Values estimated by a neural network for materials that may not exist:

When the (011) face of triclinic C9H10N4O in P-1, No. 2 is calculated with ML-r2SCAN, the γ_surf is 0.08 J/m2.
We ran ML-r2SCAN+rVV10 on the (010) face of triclinic Mg8Hg3ZnS12 in P1, No. 1 and found that its γ_surf is 0.61 J/m2.
We ran ML-r2SCAN on the (010) face of orthorhombic ordered Sn0.5Ge0.5Se in Pmc21, No. 26 and found that its γ_surf is 0.20 J/m2.
We ran ML-r2SCAN on the (01-11) face of trigonal ordered GaSe0.5S0.5 in P-3m1, No. 164 and found that its γ_surf is 0.51 J/m2.
We ran ML-r2SCAN+rVV10 on the (10-1) face of monoclinic C3SbN3F8 in C2/c, No. 15 and found that its γ_surf is 0.15 J/m2.
We ran ML-r2SCAN on the (112) face of tetragonal ZrRh4Zn3 in P4/mmm, No. 123 and found that its γ_surf is 1.98 J/m2.
We ran ML-r2SCAN on the (101) face of tetragonal ordered Ba3In0.5Ga4.5Rh in P4/mmm, No. 123 and found that its γ_surf is 0.61 J/m2.
When the (20-1) face of monoclinic Sc2MnGeSi in C2/m, No. 12 is calculated with ML-r2SCAN, the γ_surf is 1.34 J/m2.
When the (100) face of triclinic Fe4Bi5Te3 in P1, No. 1 is calculated with ML-r2SCAN, the γ_surf is 0.28 J/m2.
When the (100) face of tetragonal Ag12In3Sn in P4/mmm, No. 123 is calculated with ML-r2SCAN, the γ_surf is 0.83 J/m2.
We ran ML-r2SCAN on the (001) face of orthorhombic SrTe in Pbca, No. 61 and found that its γ_surf is 0.39 J/m2.
We ran ML-PBEsol on the (001) face of monoclinic Sc3Nb3Se2S4 in P21/m, No. 11 and found that its γ_surf is 0.82 J/m2.